In place of calculations or measurements, all entries below give a machine-learned model's estimate of what the named method would yield. Some random noise has been added.

Going by estimated HSE06, the neutral-state binding energy for the 1NN complex of a single Li adatom with the Ru_Te substitutional defect in monolayer MoTe2 should be 1.2 eV.
With exchange and correlation described by estimated HSE06, the neutral-pair binding energy (positive when the pair is more stable than its separate neutral parts) for one Au atom in place of a host Si atom and a single S interstitial in adjacent positions in the SiGe (F-43m) lattice is 1.0 eV.
For reference, the estimated r2SCAN relaxed interfacial work of separation for the interface between Nb(110) and tugarinovite-type MoO2(010) containing 13.0 atoms of B per square nanometre (remark: not checked against measurements) is 1.94 J/m².
If estimated r2SCAN+rVV10 is used for Ta(110) on N-ended Ta2N(11-21) (ε-Fe2N structure) with 6.9 N atoms per square nanometre between them (remark: this method has passed no lab check, and failed one on pairs that react), the resulting relaxed work of separation is about 2.86 J/m2.
For the nearest-neighbour configuration of substitutional W on the Al site and In occupying one Al site in AlAs (F-43m), the pair stabilization energy (energy saved by combining two neutral defects into a neutral complex) expected from estimated HSE06 is 0.1 eV.
For the TiN(001)/WC-ended ζ-Fe2N-type W2C(110) junction incorporating 2.5 H atoms per square nanometre (remark: this method has passed no lab check, and failed one on pairs that react), estimated r2SCAN+rVV10 gives the film-substrate work of separation (including relaxation, with the impurity remaining on the surface where it is more stable) as 2.46 J/m².
Entry for MoSi-ended Mo3Si(001) (A15 structure) coated with In(101), with 12.6 atoms of B per square nanometre at the boundary (remark: this method has passed no lab check, and failed one on pairs that react): estimated r2SCAN+rVV10 relaxed work of adhesion = 1.30 J/m².
Applied to GaP containing one Fe atom in place of a host Ga atom and Cd at a site normally held by Ga as nearest neighbours, estimated HSE06 gives the binding energy (drop in energy from two distant neutral defects to one neutral pair) as about 0.7 eV.
The estimated r2SCAN+rVV10 impurity-modified work of separation for Si-ended FeSi-type CoSi(111) coated with NiAl(110), with 13.6 atoms/nm² of H at the boundary (remark: this method has passed no lab check, and failed one on pairs that react) is 1.7 J/m².
Q: What is the estimated HSE06 binding energy (neutral pair relative to its separate neutral parts, positive if bound) for Au at an interstitial site directly beside interstitial Mo in germanium? A: 1.3 eV.
As for interstitial O at the interface of Si(111) with an overlayer of YB2 (relaxed from COD 1510853) (remark: an idealized interface), the interfacial dopant segregation energy with estimated r2SCAN comes out at -1.9 eV.
Applied to an interstitial F atom and the Ga-on-N substitution on neighbouring sites in orthorhombic Si2N2O, estimated HSE06 gives the binding energy (separated minus paired, all defects neutral) as about 2.8 eV.
With exchange and correlation described by estimated HSE06, the pairing energy (isolated neutral defects minus neutral pair, positive if bound) for C occupying one In site immediately neighbouring Ni at an interstitial site in bixbyite In2O3 is 1.4 eV.
Estimated r2SCAN predicts the interfacial segregation energy (energy at the preferred interface site, taking the semiconductor interior as zero) for the Zr5Ge3 (Mn5Si3 type)/Si(001) interface with N on a host lattice site (remark: an idealized interface) to be -3.8 eV.
Going by estimated HSE06, the defect-pair binding energy (all species neutral, positive for attraction) for a substitutional Hf atom paired with interstitial Pt at nearest-neighbour distance in Ge should be 2.4 eV.
Estimated interface segregation energy (lowest-energy interface site minus semiconductor bulk site) for the TiN (rock salt)/Si(111) interface with substitutional Sb (remark: an idealized interface) (estimated r2SCAN): -0.4 eV.
